# Approximate values from a learned model for known or invented materials

PbSnO$_3$/KTaO$_3$ heterojunction on CaZr$_{0.5}$Ge$_{0.5}$O$_3$(001)
functional: an ML model of a dielectric-dependent hybrid+SOC
remark: this method failed a lab check
electron barrier from PbSnO$_3$ into KTaO$_3$: -0.1 eV

SrTiO$_3$/BiSc$_{0.75}$Al$_{0.25}$O$_3$ heterojunction on SrZrO$_3$(001)
functional: an ML model of a dielectric-dependent hybrid+SOC
remark: this method failed a lab check
electron barrier from SrTiO$_3$ into BiAl$_{0.25}$Sc$_{0.75}$O$_3$: 0.4 eV

KTaO$_3$/BiSc$_{0.75}$Al$_{0.25}$O$_3$ heterojunction on AgNbO$_3$(001)
functional: an ML model of a dielectric-dependent hybrid+SOC
remark: this method failed a lab check
electron barrier from KTaO$_3$ into BiAl$_{0.25}$Sc$_{0.75}$O$_3$: 0.6 eV

BiAl0.75Sc0.25O3/La0.5Bi0.5ScO3 on NdGaO3(001)
functional: an ML model of a dielectric-dependent hybrid+SOC
remark: this method failed a lab check
electron barrier from BiAl$_{0.75}$Sc$_{0.25}$O$_3$ into La$_{0.5}$Bi$_{0.5}$ScO$_3$: 0.7 eV

LaGa$_{0.25}$Al$_{0.75}$O$_3$/AgTaO$_3$ heterojunction on Sr$_{0.5}$Pb$_{0.5}$ZrO$_3$(001)
functional: an ML model of a dielectric-dependent hybrid+SOC
remark: this method failed a lab check
electron barrier from LaAl$_{0.75}$Ga$_{0.25}$O$_3$ into AgTaO$_3$: -1.6 eV

KNbO3/SrHfO3 on Ca0.5Pb0.5HfO3(001)
functional: an ML model of a dielectric-dependent hybrid+SOC
remark: this method failed a lab check
electron barrier from KNbO$_3$ into SrHfO$_3$: 3.0 eV

LaY$_{0.75}$Al$_{0.25}$O$_3$/PbZrO$_3$ heterojunction on SrZrO$_3$(001)
functional: an ML model of a dielectric-dependent hybrid+SOC
remark: this method failed a lab check
electron barrier from LaAl$_{0.25}$Y$_{0.75}$O$_3$ into PbZrO$_3$: -2.5 eV

β-Al0.25In0.25Ga1.5O3/β-Al1.5Ga0.5O3 on β-Al1.25In0.25Ga0.5O3(−201)
functional: an ML model of a dielectric-dependent hybrid+SOC
remark: this method failed a lab check
electron barrier from β-Al$_{0.25}$In$_{0.25}$Ga$_{1.5}$O$_3$ into β-Al$_{1.5}$Ga$_{0.5}$O$_3$: 1.1 eV

β-Al0.5Ga1.5O3/β-Al1.5In0.5O3 on β-Al0.75In0.5Ga0.75O3(010)
functional: an ML model of a dielectric-dependent hybrid+SOC
remark: this method failed a lab check
electron barrier from β-Al$_{0.5}$Ga$_{1.5}$O$_3$ into β-Al$_{1.5}$In$_{0.5}$O$_3$: 0.4 eV

La0.5Bi0.5ScO3/LaAl0.25Sc0.75O3 on PbHfO3(001)
functional: an ML model of a dielectric-dependent hybrid+SOC
remark: this method failed a lab check
electron barrier from La$_{0.5}$Bi$_{0.5}$ScO$_3$ into LaAl$_{0.25}$Sc$_{0.75}$O$_3$: 1.6 eV

BaTi$_{0.25}$Hf$_{0.75}$O$_3$/KNbO$_3$ heterojunction on Ba$_{0.5}$Sr$_{0.5}$Sn$_{0.25}$Ge$_{0.75}$O$_3$(001)
functional: an ML model of a dielectric-dependent hybrid+SOC
remark: this method failed a lab check
electron barrier from BaHf$_{0.75}$Ti$_{0.25}$O$_3$ into KNbO$_3$: -1.4 eV

LaScO$_3$/PbTiO$_3$ heterojunction on K$_{0.5}$Ag$_{0.5}$NbO$_3$(001)
functional: an ML model of a dielectric-dependent hybrid+SOC
remark: this method failed a lab check
electron barrier from LaScO$_3$ into PbTiO$_3$: -2.8 eV

β-In0.25Ga1.75O3/β-Al0.25In0.25Ga1.5O3 on β-Al0.75Ga1.25O3(010)
functional: an ML model of a dielectric-dependent hybrid+SOC
remark: this method failed a lab check
electron barrier from β-In$_{0.25}$Ga$_{1.75}$O$_3$ into β-Al$_{0.25}$In$_{0.25}$Ga$_{1.5}$O$_3$: 0.2 eV

Pb$_{0.5}$Ba$_{0.5}$SnO$_3$/PbSnO$_3$ heterojunction on SrTiO$_3$(001)
functional: an ML model of a dielectric-dependent hybrid+SOC
remark: this method failed a lab check
electron barrier from Ba$_{0.5}$Pb$_{0.5}$SnO$_3$ into PbSnO$_3$: 0.3 eV

β-Ga$_{1.75}$Al$_{0.25}$O$_3$/β-Ga$_{1.5}$In$_{0.5}$O$_3$ heterojunction on β-Ga$_2$O$_3$($\bar{2}$01)
functional: an ML model of a dielectric-dependent hybrid+SOC
remark: this method failed a lab check
electron barrier from β-Al$_{0.25}$Ga$_{1.75}$O$_3$ into β-In$_{0.5}$Ga$_{1.5}$O$_3$: -0.4 eV

β-Al1.5In0.5O3/β-Ga2O3 on β-Al0.75In0.25GaO3(−201)
functional: an ML model of a dielectric-dependent hybrid+SOC
remark: this method failed a lab check
electron barrier from β-Al$_{1.5}$In$_{0.5}$O$_3$ into β-Ga$_2$O$_3$: -1.0 eV

Sr0.5Ca0.5TiO3/KTa0.5Nb0.5O3 on La0.5Bi0.5In0.5Y0.5O3(001)
functional: an ML model of a dielectric-dependent hybrid+SOC
remark: this method failed a lab check
electron barrier from Sr$_{0.5}$Ca$_{0.5}$TiO$_3$ into KTa$_{0.5}$Nb$_{0.5}$O$_3$: -0.4 eV

β-Al$_{0.5}$In$_{0.25}$Y$_{1.25}$O$_3$/β-Al$_{1.25}$In$_{0.25}$Ga$_{0.5}$O$_3$ heterojunction on β-Ga$_2$O$_3$(010)
functional: an ML model of a dielectric-dependent hybrid+SOC
remark: this method failed a lab check
electron barrier from β-Al$_{0.5}$In$_{0.25}$Y$_{1.25}$O$_3$ into β-Al$_{1.25}$In$_{0.25}$Ga$_{0.5}$O$_3$: -0.9 eV

La0.5Bi0.5ScO3/CaSnO3 on KTa0.5Nb0.5O3(001)
functional: an ML model of a dielectric-dependent hybrid+SOC
remark: this method failed a lab check
electron barrier from La$_{0.5}$Bi$_{0.5}$ScO$_3$ into CaSnO$_3$: -0.6 eV

KNbO$_3$/PbZrO$_3$ heterojunction on KNb$_{0.5}$Sb$_{0.5}$O$_3$(001)
functional: an ML model of a dielectric-dependent hybrid+SOC
remark: this method failed a lab check
electron barrier from KNbO$_3$ into PbZrO$_3$: 1.1 eV

AgNbO$_3$/SrTi$_{0.75}$Sn$_{0.25}$O$_3$ heterojunction on LaScO$_3$(001)
functional: an ML model of a dielectric-dependent hybrid+SOC
remark: this method failed a lab check
electron barrier from AgNbO$_3$ into SrSn$_{0.25}$Ti$_{0.75}$O$_3$: 0.7 eV

LaInO$_3$/Ca$_{0.5}$Ba$_{0.5}$HfO$_3$ heterojunction on Ba$_{0.5}$Sr$_{0.5}$HfO$_3$(001)
functional: an ML model of a dielectric-dependent hybrid+SOC
remark: this method failed a lab check
electron barrier from LaInO$_3$ into Ba$_{0.5}$Ca$_{0.5}$HfO$_3$: 0.6 eV

PbGe$_{0.75}$Hf$_{0.25}$O$_3$/Pb$_{0.5}$Sr$_{0.5}$HfO$_3$ heterojunction on AgTa$_{0.25}$Nb$_{0.75}$O$_3$(001)
functional: an ML model of a dielectric-dependent hybrid+SOC
remark: this method failed a lab check
electron barrier from PbHf$_{0.25}$Ge$_{0.75}$O$_3$ into Sr$_{0.5}$Pb$_{0.5}$HfO$_3$: 1.1 eV

PbZr0.25Ti0.75O3/AgNbO3 on KNbO3(001)
functional: an ML model of a dielectric-dependent hybrid+SOC
remark: this method failed a lab check
electron barrier from PbZr$_{0.25}$Ti$_{0.75}$O$_3$ into AgNbO$_3$: -0.4 eV